{"compound": "tetragonal intermetallic La2Cu2Al", "space_group": "No. 127", "method": "ML-r²SCAN+rVV10", "unscreened Drude plasma frequency ħω_p [eV]": 3.59}
{"compound": "Co8Fe2S", "space_group": "C2/m", "method": "ML-DFT-r2SCAN", "unscreened Drude plasma frequency ħω_p [eV]": 3.97}